- amorphous 64.9CaO-18.9Al2O3-16.2Ta2O5 (mol%): ML-r2SCAN+rVV10 (remark: a learned potential made the glass) gravimetric density 4.59 g cm⁻³